crystal, space group, system, functional, remark, result
monoclinic CuPtTeO6, "C2/c, #15", -, ML-r2SCAN, -, predicted E_gap 0.71 eV
"GaP0.5625As0.4375/CdS heterostructure, strained to In0.375Al0.625As (001)", -, -, ML-HSE06+SOC, this method failed a lab check, conduction-band edge of CdS above that of GaAs0.4375P0.5625 -0.57 eV
trigonal La3MoS3O3, "P-3m1, #164", "(10-11) surface plane, from the bulk band edges", ML-r²SCAN+rVV10, -, ionization potential (IP) 4.30 eV
trigonal lanthanum tantalum sulfide LaTaS4, "P-3m1, #164", -, ML-r²SCAN+D4, -, B0 25.4 GPa
cubic gallium nitride GaN, "F-43m, #216", Sn substitutional on Ga (SnGa), ML-HSE06, further charges may be stable, E(1+/0) - E_VBM 2.99 eV
CuZn(110) bonded to TiSi-terminated Ti5Si3(10−11) (Mn5Si3 type), -, -, ML-r²SCAN+rVV10, this method failed a lab check, work of interfacial separation per unit area 2.95 J m-2
rhombohedral lithium indium selenide LiInSe2, "R-3m, #166", -, ML-r2SCAN, without LO-TO splitting, highest-frequency Γ mode without LO–TO splitting 258 cm⁻¹
hexagonal titanium gold nitride Ti5Au3N, "P63/mcm, #193", -, ML-r2SCAN, -, bulk resistivity at room temperature 97 micro-ohm cm
Sc(10-10)/single-layer SnSe junction, -, -, ML-r²SCAN+rVV10, -, rigid work of separation 4.34 J m-2
CuZn(110)/single-layer WSi2N4 junction, -, -, ML-r²SCAN+rVV10 with HSE06 band edges, this method failed a lab check, electron barrier height 1.49 eV
Si0.95Hf0.05O0.49N glass, -, -, ML-r2SCAN, a learned potential made the glass, static dielectric constant 7.7
monolayer antimonene on IrO2(110), -, -, ML-r²SCAN+rVV10, -, rigid work of separation 2.43 J m-2
tetragonal strontium magnesium molybdenum oxide Sr2MgMoO6, "I4/m, #87", "(100) surface plane, from the bulk band edges", ML-r2SCAN, -, ionization potential (IP) 6.48 eV
PdSi on ZnS(001), -, -, ML-r2SCAN, -, interface energy E_int 1.03 J m-2
In0.4375Ga0.5625As/AlP on InP(001), -, -, ML-HSE06+SOC, this method failed a lab check, valence-band edge of In0.4375Ga0.5625As above that of AlP 0.64 eV
stack of two TaAgGa2Se6 monolayers, -, -, ML-r²SCAN+rVV10, this method failed a lab check, separation work 0.286 J m-2